These calculated values have been blurred a little, so none is exact

Crystal & Symmetry & Case & Functional & Result \\
\hline
polar orthorhombic HfO2 & Pca21 & vacant oxygen site & approximate HSE06 & transition level above valence band (-1/-2) 5.77 eV \\
hexagonal GaN & - & 1NN complex of the N vacancy with a single Ge atom replacing Ga & approximate HSE06 & thermodynamic charge transition level (+2/+1) from the valence band 2.13 eV \\